Estimates for ideal, clean interfaces

Within surrogate r2SCAN+rVV10, P63/mcm Hf5Si3(10-11) on Pm-3m ScPt3(110) is found to have a W$_{sep}$ of 5 J/m².

Ti$_3$AlN(110) deposited on Hf$_2$S(10$\bar{1}$0) was studied in surrogate r2SCAN+rVV10, where its W$_{sep}$ equals 3 J/m².

Within surrogate r2SCAN+rVV10, PtSn$_2$(110) deposited on LaZn(110) is found to have a W$_{sep}$ of 2.04 J/m².

Au(111) on Al2SiO5(101) (andalusite structure) was studied in surrogate r2SCAN+rVV10 (remark: this method failed a lab check: a work of adhesion's change between two substrates), where its W$_{sep}$ equals 0.45 J/m².

Within surrogate r2SCAN+rVV10, TmTl(111) deposited on rhombohedral Al$_2$O$_3$(01$\bar{1}$2) (remark: this method failed a lab check: work of separation) is found to have a W$_{sep}$ of 1.68 J/m².

V$_2$AlC(0001) deposited on Ba$_3$SiO$_5$(112) was studied in surrogate r2SCAN+rVV10 (remark: this method failed a lab check: work of separation), where its W$_{sep}$ equals 0.84 J/m².

Ca(001) on MgTiO3(0001) (ilmenite structure) was studied in surrogate r2SCAN+rVV10 (remark: this method failed a lab check: a work of adhesion's change between two substrates), where its W$_{sep}$ equals 1.63 J/m².

La$_{10}$Si$_8$O$_3$(10$\bar{1}$0) deposited on BaMg$_2$As$_2$(10$\bar{1}$1) was studied in surrogate r2SCAN+rVV10 (remark: this method failed a lab check: work of separation), where its W$_{sep}$ equals 1.06 J/m².

P63/mmc ZrNi3(0001) on Pm-3m Cu3Au(111) was studied in surrogate r2SCAN+rVV10, where its W$_{sep}$ equals 3.9 J/m².

Within surrogate r2SCAN+rVV10, Cmcm ZrGe2(010) on P4/nmm BaHCl(101) (remark: this method failed a lab check: work of separation) is found to have a W$_{sep}$ of 1 J/m².

YNiSb(110) deposited on Sr$_2$B$_2$O$_5$(001) was studied in surrogate r2SCAN+rVV10, where its W$_{sep}$ equals 1.01 J/m².

CoAl(110) on HfN(110) was studied in surrogate r2SCAN+rVV10 (remark: this method has passed no lab check, and failed one on pairs that react), where its W$_{sep}$ equals 3.45 J/m².

Within surrogate r2SCAN+rVV10, TaB(010) deposited on ScVO$_4$(100) (remark: this method failed a lab check: work of separation) is found to have a W$_{sep}$ of 2.77 J/m².

Nb$_4$O$_5$(100) deposited on In(001) was studied in surrogate r2SCAN+rVV10, where its W$_{sep}$ equals 2.04 J/m².

Ti$_9$Se$_2$(010) deposited on Ca$_2$SiO$_4$(100) was studied in surrogate r2SCAN+rVV10 (remark: this method failed a lab check: work of separation), where its W$_{sep}$ equals 1.24 J/m².

Within surrogate r2SCAN+rVV10, InPS$_4$(100) deposited on hexagonal GaN(10$\bar{1}$0) is found to have a W$_{sep}$ of 0.59 J/m².

Ca(001) on B-ended ScB2(0001) (aluminium diboride structure) was studied in surrogate r2SCAN+rVV10 (remark: this method has passed no lab check, and failed one on pairs that react), where its W$_{sep}$ equals 3.58 J/m².

ZrRu(110) deposited on MgF$_2$(110) was studied in surrogate r2SCAN+rVV10 (remark: this method failed a lab check: work of separation), where its W$_{sep}$ equals 1.04 J/m².

Within surrogate r2SCAN+rVV10, As(0001) deposited on Te$_3$SeO$_8$(001) (remark: this method failed a lab check: work of separation) is found to have a W$_{sep}$ of 0.19 J/m².

V$_3$B$_2$(201) deposited on MgSe(100) was studied in surrogate r2SCAN+rVV10 (remark: this method failed a lab check: work of separation), where its W$_{sep}$ equals 1.3 J/m².

Pm-3m LaCd(100) on C2/m CoGe(100) was studied in surrogate r2SCAN+rVV10, where its W$_{sep}$ equals 3.08 J/m².

Within surrogate r2SCAN+rVV10, Fd-3m NdPt2(100) on P4/nmm BiOF(001) (remark: this method failed a lab check: work of separation) is found to have a W$_{sep}$ of 1.46 J/m².

Ti$_2$GaN(0001) deposited on ZrS(001) was studied in surrogate r2SCAN+rVV10, where its W$_{sep}$ equals 2.96 J/m².

Within surrogate r2SCAN+rVV10, NiSi$_2$(111) deposited on CaCd$_2$As$_2$(0001) (remark: this method failed a lab check: work of separation) is found to have a W$_{sep}$ of 1.02 J/m².